Surrogate-model predictions for possibly hypothetical materials (not first-principles results).

Ba5In (space group No. 123) by ML-DFT-r2SCAN => volume 52 Å^3/atom
CuCaP2O7 (space group No. 5), at 300 K by ML-r2SCAN+U => lattice thermal conductivity κL 2.0 W/mK